Estimates for ideal, clean interfaces

| compound | theory | remark | result |
|---|---|---|---|
| hexagonal AlN(10-10)/trigonal Li2ZrF6(10-10) interface | ML-r2SCAN+rVV10 | - | separation work 1.43 J/m² |
| cubic SrO(100)/monoclinic LaNbO4(010) interface | ML-r2SCAN+rVV10 | - | separation work 0.67 J/m² |
| orthorhombic SrRuO3(010)/tetragonal Rb2HgO2(001) interface | ML-r2SCAN+rVV10 | this method failed a lab check: work of separation | separation work 1.78 J/m² |
| trigonal Ag2F(01-11)/tetragonal MgSiAs2(101) interface | ML-r2SCAN+rVV10 | this method failed a lab check: work of separation | separation work 1.59 J/m² |
| cubic LaPb3(110)/cubic TiIr3(110) interface | ML-r2SCAN+rVV10 | - | separation work 3.03 J/m² |
| tetragonal Hf2Si(211)/hexagonal YSi2(11-20) interface | ML-r2SCAN+rVV10 | - | separation work 2.62 J/m² |
| R-3m Bi(01-12) on I4/mcm W5Si3(110) | ML-r2SCAN+rVV10 | - | separation work 2.2 J/m² |
| Sr-terminated SrHfO3(101) with a Zn(0001) overlayer | ML-r2SCAN+rVV10 | this method failed a lab check: a work of adhesion's change between two substrates | ideal work of separation (W_sep) 0.91 J/m² |
| P42/mnm Ti2N(110) on Fm-3m Rb2PtCl6(111) | ML-r2SCAN+rVV10 | this method failed a lab check: work of separation | separation work 2.19 J/m² |
| cubic YbHg(110)/monoclinic HgCdO2(010) interface | ML-r2SCAN+rVV10 | this method failed a lab check: work of separation | separation work 2.57 J/m² |
| tetragonal MgF2(101)/trigonal BaSb2O6(11-20) interface | ML-r2SCAN+rVV10 | - | separation work 0.92 J/m² |
| Rh(111) on WO2(111) (tugarinovite structure) | ML-r2SCAN+rVV10 | this method has passed no lab check, and failed one on pairs that react | ideal work of separation (W_sep) 2.53 J/m² |
| hexagonal MoC(10-10)/orthorhombic ZrGe2(010) interface | ML-r2SCAN+rVV10 | - | separation work 3.75 J/m² |
| hexagonal NbAu2(10-10)/tetragonal CsN3(110) interface | ML-r2SCAN+rVV10 | this method failed a lab check: work of separation | separation work 0.37 J/m² |
| orthorhombic CaAg(111)/cubic MgO(100) interface | ML-r2SCAN+rVV10 | this method failed a lab check: work of separation | separation work 0.54 J/m² |
| trigonal Ti3O(0001)/cubic LaNi2(111) interface | ML-r2SCAN+rVV10 | - | separation work 3.08 J/m² |
| rhombohedral BaSiF6(10-10)/cubic Cs2PtCl6(100) interface | ML-r2SCAN+rVV10 | - | separation work 0.36 J/m² |
| Fm-3m Ag(110) on R-3m TlBiS2(10-11) | ML-r2SCAN+rVV10 | this method failed a lab check: work of separation | separation work 0.9 J/m² |
| P63mc MoN(10-10) on P4/nmm LaOF(100) | ML-r2SCAN+rVV10 | this method failed a lab check: work of separation | separation work 1.14 J/m² |
| orthorhombic Sr2SnS4(100)/orthorhombic Ag2O3(010) interface | ML-r2SCAN+rVV10 | - | separation work 1.36 J/m² |
| cubic NiMnSb(111)/cubic Ti3AlN(100) interface | ML-r2SCAN+rVV10 | - | separation work 3.08 J/m² |
| cubic ScS(100)/rhombohedral CuGaO2(01-12) interface | ML-r2SCAN+rVV10 | this method failed a lab check: work of separation | separation work 0.88 J/m² |
| orthorhombic Fe3Al2Si4(010)/rhombohedral BaSnF6(01-12) interface | ML-r2SCAN+rVV10 | this method failed a lab check: work of separation | separation work 1.79 J/m² |
| Pnnm NiSb2(101) on Pm-3m ZrRu(100) | ML-r2SCAN+rVV10 | - | separation work 3.1 J/m² |